Machine-learning estimates, not calculations

a film of Co (10-10) [P6_3/mmc] on TaS2 (0001) [P6_3/mmc] was studied in surrogate r2SCAN+rVV10, where its ideal work of separation (W_sep) equals 1.69 J/m^2. Within surrogate r2SCAN+rVV10, a film of Ag2ZnSnS4 (001) [I-42m] on LiBr (100) [Fm-3m] is found to have an ideal work of separation (W_sep) of 0.45 J/m^2.